Under ambient conditions, Ba3GaRhO6 has an ML-estimated static dielectric constant ε(0) of 14.8.
Under ambient conditions, Mg2P2H10CBr2O11 has an ML-estimated static dielectric constant ε(0) of 6.2.
Under ambient conditions, K6ZnO4 has an ML-estimated static dielectric constant ε(0) of 8.9.